Estimates from a network trained on simulations for materials that may not exist (not calculations)

| crystal | functional | work per unit area to rigidly separate the interface [J/m²] |
|---|---|---|
| GaTe monolayer/Ca$_2$N interface | ML-r2SCAN+rVV10 | 1.5 |
| GaTe monolayer/VN(100) interface | ML-r2SCAN+rVV10 | 0.4 |
| antimonene monolayer/TaN(100) interface | ML-r2SCAN+rVV10 | 2.3 |
| h-BN monolayer/Pd(110) interface | ML-r2SCAN+rVV10 | 0.7 |
| WSe$_2$ monolayer/V(100) interface | ML-r2SCAN+rVV10 | 1.8 |
| MoTe$_2$ monolayer/NbS$_2$ interface | ML-r2SCAN+rVV10 | 0.4 |
| Sb$_2$Te$_3$ monolayer/Pb(100) interface | ML-r2SCAN+rVV10 | 0.4 |
| PdS$_2$ monolayer/Ti(10-11) interface | ML-r2SCAN+rVV10 | 7.4 |
| ZrSe$_2$ monolayer/TaSe$_2$ interface | ML-r2SCAN+rVV10 | 0.3 |
| MoSSe monolayer (S side down)/Mo(111) interface | ML-r2SCAN+rVV10 | 2.4 |
| Bi$_2$Se$_3$ monolayer/NbN(100) interface | ML-r2SCAN+rVV10 | 1.6 |
| GaS monolayer/Co(0001) interface | ML-r2SCAN+rVV10 | 0.9 |
| Sb$_2$Te$_3$ monolayer/Hf(0001) interface | ML-r2SCAN+rVV10 | 3.6 |
| monolayer WSe2 on NiSi2(110) | ML-r2SCAN+rVV10 | 0.4 |
| BiOI monolayer/WSi$_2$(110) interface | ML-r2SCAN+rVV10 | 0.6 |
| PtS$_2$ monolayer/Fe(110) interface | ML-r2SCAN+rVV10 | 2.0 |